Rough figures, taken from calculations and perturbed at random

[approximate HSE06] monoclinic HfO2 [P2_1/c], calcium dopant on a hafnium site complexed with a nitrogen dopant on an oxygen site (remark: the host may rearrange around Ca_Hf–N_O(+5); Ca_Hf–N_O(+5) may not be converged; the host may rearrange around Ca_Hf(0); N_O(+5) may not be converged): E_bind (positive if bound) for Ca_Hf^{0} + N_O^{+5} → (Ca_Hf–N_O)^{+5} = 1.82 eV
[approximate HSE06] wurtzite GaN [P6_3mc], indium dopant on a gallium site complexed with a sulfur dopant on a nitrogen site: E_bind (positive if bound) for neutral pair from neutral constituents = -0.02 eV
[approximate HSE06] α-Al2O3 [R-3c], N on O's site next to interstitial Cu: (+2/+1) level relative to the valence band maximum = 2.07 eV